Calculated results with some random noise added

- monoclinic HfO2, Zr on Hf's site next to interstitial Li: approximate HSE06 (remark: some electrons of Zr_Hf–Li_i(-1) may be the host's own; some electrons of Li_i(-1) may be the host's own) binding energy (positive if they attract) (Zr_Hf(0) + Li_i(-1) → Zr_Hf–Li_i(-1)) 0.3 eV
- diamond cubic Si [Fd-3m], In substituting for Si next to an extra, interstitial F atom: approximate HSE06 energy gain upon In_Si(-1) + F_i(+1) → In_Si–F_i(0) 1.17 eV